Machine-learning estimates, not calculations

NbAs(103)/ZrSe3(001) | ML-r2SCAN+rVV10 (remark: this method failed a lab check: work of separation) | ideal work of separation: 0.58 J/m^2
ZnSe(111)B/WS2(0001) | ML-r2SCAN+rVV10 | ideal work of separation: 0.3 J/m^2
Fm-3m Cu(100) on Pnma GeS(001) | ML-r2SCAN+rVV10 (remark: this method failed a lab check: work of separation) | ideal work of separation: 1.41 J/m^2
HfMo2(111)/Li2Te(111) | ML-r2SCAN+rVV10 (remark: this method failed a lab check: work of separation) | ideal work of separation: 1.32 J/m^2